Q: What does ML-r²SCAN give for Hf on GaAs(001)?
A: The interfacial energy γ is -0.71 J/m2.

Q: What does ML-r²SCAN give for a dilute Y solute in Sn (space group I41/amd)?
A: The solution energy E_sol (elemental solute reference) is -1.18 eV.

Q: What does ML-r2SCAN+rVV10 give for monoclinic Sr2SnSe2S2 (space group P21/m)?
A: The enthalpy of formation is -1.58 eV per atom.

Q: What does an ML model of the study of a defect (r2SCAN, against HSE06's band edges, with one trapped carrier's self-interaction removed) give for the point defect K_i in orthorhombic SrAcInO4 (space group Pnma) (remark: further charges may be stable)?
A: The defect formation energy E_f (E_F at midgap, most favorable chemical potentials) is 2.48 eV.

Task: estimate the ML-r²SCAN result for orthorhombic Sr2BO2Br (space group Ibam) (remark: without LO-TO splitting).
Answer: highest-frequency Γ mode without LO–TO splitting 1402 cm-1

Q: What does ML-r²SCAN give for the (110) face of orthorhombic RbBa4Ge4 (space group Pnma)?
A: The surface energy σ is 0.45 J/m2.

Task: estimate the ML-r²SCAN result for tetragonal TiNbMn2 (space group P4/mmm).
Answer: ω_p 5.57 eV

Task: estimate the ML-HSE06 with spin–orbit coupling result for the interface of In0.0625Al0.9375N with In0.0625Al0.25Ga0.6875N, coherently strained to (0001)-oriented AlN (remark: this method failed a lab check).
Answer: VBM of In0.0625Al0.9375N relative to In0.0625Al0.25Ga0.6875N -0.64 eV

Task: estimate the ML-r2SCAN+rVV10 result for P10H12O2 (space group Cc).
Answer: m_e* 1.84 mₑ

Q: What does ML-rev-vdW-DF2 give for orthorhombic Mg8Sc8InSn7Au8 (space group Cmcm)?
A: The estimated band gap E_g is 0.00 eV.

Q: What does ML-r²SCAN give for a-Si–Sc–Ti–O–N (29.5 at.% Si, 6.3 at.% Sc, 1.5 at.% Ti, 45.1 at.% O and 17.6 at.% N) (remark: a learned potential made the glass)?
A: The estimated E_gap (incl. tail states) is 2.68 eV.

Q: What does ML-r²SCAN give for tetragonal Ra8HfZr7O24 (space group I4/mmm)?
A: The static k value is 54.3.

Q: What does ML-r2SCAN+rVV10 with HSE06 band edges give for a Bi2Te2Se(0001) [R-3m]/MoS2(0001) [P63/mmc] junction, lattice match 2?
A: The VBM of Bi2Te2Se relative to MoS2 is 0.26 eV.

Q: What does ML-r²SCAN give for the point defect Vac_N⁰ in triclinic Ca6Sc4Ti6Al9W2N9 (space group P1) (N-rich limit)?
A: The formation enthalpy is 4.43 eV.

Task: estimate the ML-r²SCAN result for copper containing dissolved beryllium at 500 kelvin.
Answer: free energy of grain boundary segregation -0.41 eV

Task: estimate the ML-r²SCAN result for orthorhombic ScPdZn2Si (space group Imm2).
Answer: enthalpy of formation -0.55 eV per atom

Q: What does ML-r²SCAN give for trigonal K2Cs2SeS3 (space group P3m1)?
A: The m_e* is 0.56 mₑ.

Task: estimate the ML-r2SCAN+rVV10 result for orthorhombic BaAgInSe3 (space group Cmcm).
Answer: hole effective mass m_h* 0.85 mₑ

Q: What does an ML model of a dielectric-dependent hybrid with spin–orbit coupling give for the interface of SrSnO3 with NaSbO3, coherently strained to (001)-oriented KNbO3 (remark: this method failed a lab check)?
A: The CBM of NaSbO3 relative to SrSnO3 is -1.67 eV.

Task: estimate the ML-r²SCAN result for SrCa3H24C8O24 (space group P63).
Answer: ε_elec from r2SCAN 2.36

Q: What does ML-r2SCAN+U and HSE06 give for monoclinic ThMg2Ti4Co2O14 (space group Cc)?
A: The ε_inf is 4.63.

Task: estimate the ML-r²SCAN result for tetragonal NaCN (space group P4/mmm).
Answer: ε_elec from r2SCAN 2.12

Q: What does ML-r²SCAN give for PdSb on diamond(001)?
A: The interfacial energy γ is 4.51 J/m2.

Q: What does ML-r2SCAN+rVV10 give for trigonal Cs2RbBi2Cl9 (space group P321)?
A: The m_e* is 0.71 mₑ.